Calculated results with some random noise added

approximate HSE06 run on zinc-blende GaAs, Ga at an As site next to a V_As vacancy (remark: Ga_As–v_As can rearrange into a lower defect) finished: transition level for +2/+1 relative to the VBM = -0.49 eV
approximate r2SCAN run on polar orthorhombic HfO2, Mn atom at an interstitial site, q = +3, unpaired electrons: 4 (remark: r2SCAN's barrier changed by +0.44 eV from the smaller supercell to the larger, so it may not be converged in the cell's size) finished: activation energy for migration (along [0 0 1]) = 2.45 eV
approximate HSE06 run on wurtzite AlN, nearest-neighbour pair of S occupying one N site and one S atom in place of a host N atom finished: energy lowering upon pairing, S_N(0) + S_N(+1) → S_N–S_N(+1) = -0.17 eV
approximate HSE06 run on diamond cubic Si in Fd-3m, nearest-neighbour configuration of the Sn-on-Si substitution and interstitial Fe finished: energy of the +1/0 transition above the valence band top = 0.79 eV